Machine-learning estimates, not calculations

estimated HSE06 run on Ge-I, substitutional Ga impurity complexed with a substitutional Cd impurity (remark: shallow levels aren't counted) finished: (0/-1) acceptor level above the valence band = 0.03 eV
ML-estimated HSE06 run on alpha-quartz SiO2 (space group P3_221, no. 154), Si monovacancy complexed with Sn on the Si site (remark: shallow levels aren't counted) finished: (+1/0) donor level above the valence band = 1.02 eV
surrogate HSE06 run on alpha-SnO (space group P4/nmm, no. 129), N interstitial complexed with B on the Sn site (remark: shallow levels aren't counted) finished: (+2/+1) double donor level above the valence band = 0.06 eV
ML-estimated HSE06 run on beta-Si3N4 (space group P63/m), C on N's site next to Sr on Si's site (remark: shallow levels aren't counted) finished: (+3/+2) triple donor level above the valence band = 0.02 eV
ML-estimated HSE06 run on corundum (Al2O3), Sn on the Al site complexed with Ge on the Al site (remark: shallow levels aren't counted) finished: (+2/0) transition level above the valence band = 4.99 eV
estimated HSE06 run on hexagonal La2O3, Ni interstitial complexed with an O monovacancy (remark: shallow levels aren't counted) finished: (+3/+2) triple donor level above the valence band = 2.35 eV
ML-estimated HSE06 run on beta-Ga2O3 (space group C2/m), Mo on Ga's site next to Ta on Ga's site (remark: shallow levels aren't counted) finished: (+2/+1) double donor level above the valence band = 3.21 eV
surrogate HSE06 run on diamond cubic Si (space group Fd-3m, no. 227), Cu interstitial complexed with a substitutional S impurity (remark: shallow levels aren't counted) finished: (+1/0) donor level above the valence band = 0.83 eV